# Properties predicted by machine learning for known or invented materials (not calculations)

When Zn2AuNi (P4/mmm, No. 123) is calculated with ML-PBEsol, the ΔE_f is -0.24 eV atom⁻¹.

When RbNiAsO4 (R-3) is calculated with ML-r2SCAN, the ΔE_f is -1.61 eV atom⁻¹.